These calculated values have been blurred a little, so none is exact.

System: the (P_N–In_Ga) defect complex in wurtzite GaN (#186); functional: approximate DFT-r2SCAN; lowest energy found relative to the nearest-neighbour configuration for defects 4.54 Å apart in charge state 0: -0.5 eV.
Estimated segregation free energy at grain boundaries (ΔF_seg) for Al dissolved in Co at 700 K (approximate DFT-r2SCAN): 0.00 eV.
We report the approximate PBE0 charge-state transition level (+1/0) referenced to the VBM for the (Mo_In–Mg_In) defect complex in bixbyite In2O3 (remark: at or just beyond a band edge in HSE06) as about 3.06 eV.
In the case of the (Te_Si–B_Si) defect complex in diamond cubic Si (#227), the binding energy of the complex (positive means attraction) for neutral defects from approximate DFT-HSE06 is 2.2 eV.
Modelling the (Ga_Hf–F_O) defect complex in ordered Hf0.5Zr0.5O2 (#7, an ordered alloy) with approximate DFT-HSE06, one finds that the binding energy of the complex (positive means attraction) for neutral defects is about 4.31 eV.
In approximate DFT-HSE06, the charge-state transition level (+4/+2) referenced to the VBM associated with Al on Ga's site next to S on O's site in β-Ga2O3 (C2/m) (remark: the host may rearrange around Al_Ga–S_O(+4)) is about 0.8 eV.
This section concerns the junction between La0.5Bi0.5Al0.25Sc0.75O3 and BiAl0.25Sc0.75O3 grown on Sr0.5Pb0.5TiO3(001) (remark: this method failed a lab check: barrier for electrons), whose electron barrier from the first layer into the second layer in approximate dielectric-dependent hybrid+SOC is about -0.39 eV.
For the (C_O–C_O) defect complex in β-Ga2O3 (#12) (remark: C_O–C_O(+4) may not be converged; the host may rearrange around C_O–C_O(+4)), the charge-state transition level (+4/+2) referenced to the VBM at the approximate PBE0 level of theory is about 2.0 eV.
We report the approximate DFT-r2SCAN metastable charge-state transition level (0/-1) referenced to the VBM for the (Va_Zn–S_O) defect complex in wurtzite ZnO (#186) (remark: S_O–v_Zn can rearrange into a lower defect) as about 0.59 eV.
For the 2D heterostructure CdI2/BiBrTe, approximate r2SCAN+rVV10 with HSE06 band edges gives the electron barrier from the bottom layer into the top layer as about 0.90 eV.
The approximate DFT-r2SCAN data give the impurity energy at the interface relative to the Ge interior for S incorporated on Ge or Si sites at the boundary between the Ge layer and the underlying Si(110) (1.59×10¹⁴ per cm²) as 0.0 eV.
Approximate r2SCAN with HSE06 band edges puts the n-SBH for the ScSi–diamond (111) interface (remark: this method failed its lab check) at 4.04 eV.
Turning to the junction between AlAsSb (87.5% Sb) and HgCdSe (31.25% Hg) grown on AlAs0.125Sb0.875(110), the approximate HSE06+SOC hole barrier from the first layer into the second layer amounts to 0.60 eV.
With exchange and correlation described by approximate DFT-r2SCAN, the highest saddle-point energy for solute jumps for F migration by the vacancy mechanism in SnO2 (P42/mnm, rutile, on O's site, paired with a vacancy of O, charge +3) (remark: The guest and the vacancy have formal charges of one sign, so they may repel, and be kept together only by the definition) is 1.1 eV.
Property: electron barrier from the first layer into the second layer; system: the junction between AlPSb (6.25% Sb) and InGaP (12.5% In) grown on GaAs(001); approximate HSE06+SOC value: about 0.37 eV.
Next is interfacial P-site As in the In0.5Al0.5P/In0.5Ga0.5P(001) heterostructure (0.78×10¹⁴ per cm²), where approximate DFT-r2SCAN puts the interfacial segregation energy relative to bulk In0.5Al0.5P at about -0.01 eV.
